Calculated results with some random noise added

We ran approximate HSE06 on the titanium-carbon pair (Ti_Al–C_Al) in sapphire (Al2O3) (remark: C_Al–Ti_Al(0) has rearranged away from the named sites) and found that its E_bind for neutral pair from neutral constituents (positive if bound) is 1.31 eV.
We ran approximate r²SCAN on interstitial indium (In_i) diffusion in bixbyite Y2O3 [#206] (+1 charge state) and found that its migration barrier in all three dimensions is 1.18 eV.
We ran approximate HSE06 on S on Si's site next to S on Si's site in diamond cubic Si [Fd-3m] and found that its charge-state transition level (+1/0) referenced to the VBM is 0.7 eV.
When the scandium-aluminum pair (Sc_Hf–Al_Hf) in monoclinic HfO2 is calculated with approximate HSE06 (remark: the host may rearrange around Al_Hf–Sc_Hf(0); the host may rearrange around Al_Hf(+1); the host may rearrange around Sc_Hf(+1)), the E_bind for Fermi level at the host's own trapped hole's level (positive if bound) is 0.89 eV.
We ran approximate r²SCAN on interstitial ruthenium (Ru_i) diffusion in wurtzite BeO [#186] (+2 charge state) and found that its migration barrier in all three dimensions is 3.43 eV.
When the gallium-gallium pair (Ga_Ge–Ga_Ge) in tetragonal GeO2 is calculated with approximate HSE06, the E_bind for Fermi level at the valence band maximum (positive if bound) is 0.34 eV.
When the sulfur-copper pair (S_O–Cu_Zn) in ZnO is calculated with approximate HSE06 (remark: Cu_Zn–S_O can rearrange into a lower defect), the charge-state transition level (+1/0) referenced to the VBM is 0.61 eV.
We ran approximate HSE06 on the vacancy-nitrogen pair (V_W–N_S) in tungstenite (WS2) [#194] and found that its E_bind for neutral pair from neutral constituents (positive if bound) is -0.16 eV.